amorphous Al₂O₃-doped SnO₂ (19 mol% Al₂O₃) by ML-r2SCAN+rVV10 (remark: a learned potential made the glass) => Young's modulus 143 GPa